Machine-learning estimates for known or invented materials:

With ML-GGA-PBEsol, we obtain for In<sub>6</sub>Ga<sub>2</sub>Sn [Pm-3m] a net magnetization of 0.00 μ_B/atom.

Calculations on MgHgCd<sub>2</sub>S<sub>4</sub> [I-42m] with ML-r²SCAN yield a maximum harvesting FOM (e<sub>31</sub>,f)²/(ε_0ε_r) of 2.1 GPa.

With ML-HSE06+SOC, we obtain for In0.0625Al0.25Ga0.6875N/AlN on In0.1875Al0.8125N(10−10) an estimated E<sub>g</sub>(AlN) of 5.2 eV.

Calculations on Mn2TeCl2 [P63/mmc] with ML-r²SCAN+rVV10 shifted to the HSE06 gap yield a maximum theoretical PV efficiency for a 0.5-micrometer-thick absorber (direct absorption only) of 5 %.

Calculations on Li4Ga3Si3Se12Br [P-43n] with ML-r²SCAN yield a Fröhlich polaron constant α of conduction electrons of 1.0.

With ML-r²SCAN, we obtain for Li<sub>2</sub>OsF<sub>6</sub> [P4<sub>2</sub>/mnm] a zero-point energy (ZPE) of 58 meV per atom.

With ML-r²SCAN with HSE06 band edges, we obtain for LaRh<sub>2</sub> in contact with ZnO (000-1) (remark: this method failed a lab check) a hole barrier height of 2.6 eV.

With ML-r²SCAN+rVV10, we obtain for Se<sub>21</sub>H<sub>14</sub>FTaO<sub>2</sub>Te [P-1] a bandgap calculated with spin–orbit coupling (SOC) of 1.4 eV.

With ML-r²SCAN, we obtain for Ti<sub>3</sub>N<sub>2</sub>P [P6<sub>3</sub>/mmc] an imaginary part of the relative permittivity at 633 nm of 20.

With ML-r²SCAN+rVV10, we obtain for Ta<sub>2</sub>NbH<sub>3</sub>S<sub>6</sub> [P6<sub>3</sub>mc] an effective mass of electrons in the (001) plane of 1.5 mₑ.

With ML-r²SCAN and HSE06, we obtain for Ca<sub>5</sub>Y<sub>2</sub>CrW<sub>2</sub>N<sub>11</sub> [P-1] an absolute infrared intensity of the most intense band of 4036 km/mol.

With ML-r²SCAN, we obtain for Ga<sub>5</sub>Ir<sub>6</sub>Ba [Immm] a 650 nm reflectance of 52 %.